Machine-learning estimates for real and hypothetical materials (not simulated directly):

Within ML-r2SCAN, orthorhombic GdRhCu (Pnma) is found to have a predicted band gap of 0.00 eV.
Within ML-r2SCAN, crystalline Ni3Ir on amorphous HfSiO4 with 7 O/nm² between them (remark: a learned potential made the glass) is found to have a unrelaxed work of separation of 1.10 J/m².
Within ML-r2SCAN, ThTaSn (P-62c) (remark: without LO-TO splitting) is found to have a highest zone-center phonon of 181 cm⁻¹.
Within ML-r2SCAN, Co11Ga (I4/mmm) is found to have a shear modulus of 84 GPa.
Within ML-HSEsol, triclinic CoNbO$_4$ (P$\bar{1}$) is found to have a static dielectric constant of 18.2.
Within ML-r2SCAN, cubic Li$_4$RaB$_2$N$_4$ (F$\bar{4}$3m) (remark: without LO-TO splitting) is found to have a highest zone-center phonon of 1565 cm⁻¹.
Within ML-r2SCAN+rVV10, monoclinic ZnBe$_4$Se$_4$S (P2$_1$) (at 300 K) is found to have an isotopically pure lattice thermal conductivity of 27.5 W/(m K).
Within ML-HSE06+SOC, the junction between In$_{0.375}$Al$_{0.625}$As$_{0.375}$Sb$_{0.625}$ and InAlSb (In content 12.5%), (001) orientation, at the in-plane lattice constant of InAs (remark: this method failed a lab check) is found to have a hole barrier from the first layer into the second of -0.13 eV.